{"formula": "orthorhombic TaAlVCoNi20(010)", "sg": "Cmcm", "xc": "ML-r²SCAN", "work function Φ [eV]": 4.73}